Estimates only: a machine-learned model predicted what each named method would give, and no value below is a calculation or measurement. Some random noise has been added.

For the relaxed interfacial work of separation of an overlayer of TiN(001) on TiO$_{2}$(100) (rutile structure) with an amount of B equivalent to 1/3 ML at the buried interface (remark: this method failed a lab check: a work of adhesion's change between two substrates), surrogate r²SCAN+rVV10 yields 1.2 J m-2.
Evaluating the interfacial work of separation (both surfaces relaxed, impurity retained by the one that binds it more strongly) for Au(001) on In$_{2}$O$_{3}$(110) (bixbyite structure) with 6.9 C atoms per square nanometre between them (remark: this method failed a lab check: a work of adhesion's change between two substrates) with surrogate r²SCAN+rVV10 gives about 1.1 J m-2.
For the relaxed separation work of an overlayer of Ir(111) on YTaO$_{4}$(010) (M′-fergusonite type) with 13.7 atoms/nm² of N at the buried interface (remark: this method failed a lab check: a work of adhesion's change between two substrates), surrogate r²SCAN+rVV10 yields 0.55 J m-2.
Within surrogate r²SCAN+rVV10, the relaxed interfacial work of separation for Pd(111) in contact with ZrO$_{2}$(111) (baddeleyite structure) across an interface containing C at an areal density of 10.1 nm^-2 (remark: this method failed a lab check: a work of adhesion's change between two substrates) comes to 0.4 J m-2.
At the surrogate r²SCAN+rVV10 level, the relaxed work of separation (impurity left on the energetically preferred surface) for Sn(100)/ZnWO$_{4}$(010) (wolframite type) with 3.3 S atoms per square nanometre between film and substrate (remark: this method failed a lab check: a work of adhesion's change between two substrates) is about 0.62 J m-2.
Here the relaxed separation energy per unit area for Ir(001) on TiO2-terminated BaTiO$_{3}$(001) (cubic perovskite type) with a sheet density of 3.2e14 B atoms per cm² between them (remark: not checked against measurements) is given by surrogate r2SCAN as 1.30 J m-2.
For Sr$_{2}$TiO$_{4}$(001) (K2NiF4 type) coated with CuZn(110), with a sheet density of 1.3e15 Cl atoms per cm² at the boundary (remark: not checked against measurements), the surrogate r2SCAN film-substrate work of separation (including relaxation, with the impurity remaining on the surface where it is more stable) is 0.3 J m-2.
Based on surrogate r²SCAN+rVV10, the work of separation (relaxed, with the impurity staying on whichever surface gives the lower energy) for Sn(100) on TiSi(210) (FeB type) with an amount of O equivalent to 0.94 ML between them (remark: this method has passed no lab check, and failed one on pairs that react) is estimated at 0.8 J m-2.
Applied to Co(0001) on Y$_{2}$O$_{3}$(110) (bixbyite type) with an amount of Cr equivalent to 0.64 ML between them (remark: not checked against measurements), surrogate r2SCAN gives the relaxed separation energy per unit area as 1.8 J m-2.
Result for the Ir(001)-on-IrO$_{2}$(110) (rutile type) interface carrying N at 1 monolayer coverage (remark: not checked against measurements), surrogate r2SCAN level, relaxed work of separation: 0.13 J m-2.
The value we adopt for the surrogate r2SCAN work of adhesion (energy per area to part the interface into relaxed surfaces, leaving the impurity where the energy is lower) of LaInO$_{3}$(100) (orthorhombic perovskite type) coated with V(110), with 0.44 ML of H at the boundary (remark: not checked against measurements) is 2.4 J m-2.
The entry for Ru(0001) on BaSO$_{4}$(100) (baryte type) with 1.4e15 atoms/cm² of H between them (remark: this method failed a lab check: a work of adhesion's change between two substrates) records the surrogate r²SCAN+rVV10 work of adhesion (energy per area to part the interface into relaxed surfaces, leaving the impurity where the energy is lower) as 0.43 J m-2.
The surrogate r²SCAN+rVV10 number for the relaxed work of adhesion of the interface between Rh(111) and PtSi(011) (MnP type) containing an amount of H equivalent to 0.79 ML (remark: this method has passed no lab check, and failed one on pairs that react) is 2.30 J m-2.
If you need the relaxed separation work for the Ag(111)/ZrO2-terminated BaZrO$_{3}$(001) (cubic perovskite type) junction incorporating S impurities at 1.4e15 cm⁻² (remark: this method failed a lab check: a work of adhesion's change between two substrates), surrogate r²SCAN+rVV10 gives 0.7 J m-2.
In this work, the relaxed interfacial work of separation for Sb(0001) deposited over N at 1.83 monolayer coverage on W$_{2}$B(101) (CuAl2 type) (remark: this method has passed no lab check, and failed one on pairs that react) at the surrogate r²SCAN+rVV10 level is about 0.4 J m-2.
